A fitted model's guesses for real and hypothetical materials (not first-principles results)

We ran ML-r2SCAN meta-GGA on a single Au ↔ O site swap in Au1 Cu1 O3 [P4$_{2}$/mnm] (charge: 0) and found that its antisite pair formation energy (nearby sites) is 3.3 eV.
When monolayer PtS2 on 1T-TaS2 is calculated with ML-r2SCAN+rVV10 with HSE06 band edges (remark: this method failed a lab check), the Schottky barrier Φ$_{n}$ is 1.0 eV.
When the (112) surface of CaPdAs [I41md] is calculated with ML-r2SCAN meta-GGA, the r²SCAN adsorption energy of S is -1.4 eV.
When PtGa2 on H-terminated diamond(001) is calculated with ML-r2SCAN with HSE06 band edges (remark: this method failed a lab check), the Schottky barrier Φ$_{n}$ is 4.9 eV.
When Fe1 Nb1 Sc1 Zn3 [Cm] is calculated with ML-r2SCAN meta-GGA, the formation energy from the elements is -0.2 eV atom⁻¹.
We ran ML-r2SCAN meta-GGA on amorphous SiO2/HfO2 with an oxide layer of 75% Pm and 25% Eu (remark: a learned potential made the glass; this method failed a lab check; the HfO2 is largely crystalline) and found that its threshold voltage shift is -0.52 V.
We ran ML-r2SCAN+rVV10 on the NiAl (110)/Si-terminated CoSi (111) interface (remark: this method failed a lab check) and found that its ideal work of separation (W$_{sep}$) is 3.1 J/m^2.
When the La (111)/polar orthorhombic hafnia-structured ZrO$_{2}$ (100) interface is calculated with ML-r2SCAN+rVV10 (remark: this method failed a lab check), the ideal work of separation (W$_{sep}$) is 1.9 J/m^2.
When the Ti host with Ta solute at T = 400 K is calculated with ML-r2SCAN meta-GGA, the ΔG$_{seg}$ at grain boundaries is -0.2 eV.
When Al3 Sb3 Ti10 [Fmm2] is calculated with ML-DFT (PBEsol), the formation energy from the elements is -0.5 eV atom⁻¹.
When H-terminated diamond (110) contacted by HfNi$_{2}$Si$_{2}$ is calculated with ML-r2SCAN meta-GGA, the interface energy per unit area is 1.1 J/m^2.
When La2Y3Al5Au3 [P-3] is calculated with ML-r2SCAN meta-GGA, the bare plasma frequency ω$_{pl}$ is 2.5 eV.
We ran ML-r2SCAN+rVV10 on amorphous 68.4SiO$_{2}$-17.1P$_{2}$O$_{5}$-14.5B$_{2}$O$_{3}$ (mol%) (remark: a learned potential made the glass) and found that its gravimetric density is 2.2 g/cm³.
We ran ML-HSE06 hybrid DFT on Ba1 Ca7 O32 Zr12 [Cm] and found that its estimated band-gap energy is 5.4 eV.
When Y and Ru on each other's sites in Y4RuCu [C2/c] (charge: 0) is calculated with ML-r2SCAN meta-GGA, the antisite pair formation energy (nearby sites) is 2.5 eV.
When a-Si$_{0.87}$B$_{0.13}$O$_{0.12}$N$_{1.21}$ is calculated with ML-r2SCAN meta-GGA (remark: a learned potential made the glass), the static dielectric constant is 8.
When La$_{3}$Co/amorphous HfO$_{2}$ is calculated with ML-r2SCAN meta-GGA (remark: a learned potential made the glass), the work of separation W$_{sep}$ without relaxation is 3.0 J/m^2.
We ran ML-r2SCAN meta-GGA on the (100) surface of Ga2MoO6 [Pnma] and found that its surface energy σ is 0.7 J/m^2.
We ran an ML model of a dielectric-dependent hybrid + SOC on LaGaO3/La0.5Y0.5ScO3 on KTaO3(001) (remark: this method failed a lab check) and found that its band offset VBM(LaGaO$_{3}$) − VBM(La$_{0.5}$Y$_{0.5}$ScO$_{3}$) is 0.0 eV.
When Au4 Ga3 K2 Mg1 [P-4m2] is calculated with ML-r2SCAN meta-GGA, the bare plasma frequency ω$_{pl}$ is 4.8 eV.
When amorphous La70Al26W4 oxide is calculated with ML-r2SCAN+rVV10 (remark: a learned potential made the glass), the gravimetric density is 5.7 g/cm³.
When the (11-1) surface of K2Ca2FeTeRh6 [Cm] is calculated with ML-r2SCAN meta-GGA, the surface energy σ is 0.8 J/m^2.
We ran ML-r2SCAN+rVV10 with HSE06 band edges on 1L-GeS in contact with Rh (111) (remark: this method failed a lab check) and found that its Schottky barrier Φ$_{n}$ is 0.9 eV.
When F8 O2 V2 Zn1 [C2/m] is calculated with ML-r2SCAN and r2SCAN+rVV10, the ε(0) is 5.7.
We ran ML-r2SCAN+rVV10 on the Al (001)/LaPO$_{4}$ (010) interface (remark: this method failed a lab check) and found that its ideal work of separation (W$_{sep}$) is 0.5 J/m^2.
When the Al$_{0.0625}$Ga$_{0.9375}$As$_{0.4375}$Sb$_{0.5625}$/InAs$_{1-x}$Sb$_{x}$ (x = 0.25) interface, strained to InP (001) is calculated with ML-HSE06 + SOC (remark: this method failed a lab check), the band offset CBM(InAs$_{0.75}$Sb$_{0.25}$) − CBM(Al$_{0.0625}$Ga$_{0.9375}$As$_{0.4375}$Sb$_{0.5625}$) is -0.6 eV.
We ran ML-r2SCAN meta-GGA on the (10-10) facet of Hf2 Mo3 Re4 Zr1 [R-3m] and found that its work function φ is 3.9 eV.
When a film of TbAs (100) on hexagonal GaN (11-20) is calculated with ML-r2SCAN+rVV10 with HSE06 band edges (remark: this method failed a lab check; 4f levels left out), the Schottky barrier Φ$_{n}$ is 1.1 eV.
We ran ML-r2SCAN meta-GGA on the (001) facet of C2 Sc3 Y2 [Amm2] and found that its work function φ is 3.2 eV.
We ran ML-r2SCAN+rVV10 on amorphous 90Nb$_{2}$O$_{5}$-10La$_{2}$O$_{3}$ (mol%) (remark: a learned potential made the glass) and found that its elastic modulus is 66 GPa.
When Ga1 Mn7 O12 [Pa-3] is calculated with ML-r2SCAN+U, the formation energy from the elements is -2.0 eV atom⁻¹.
When the (10-11) facet of Ag1 O12 P3 Pd2 [R-3c] (from the bulk band edges) is calculated with ML-r2SCAN meta-GGA, the ionization potential is 7.5 eV.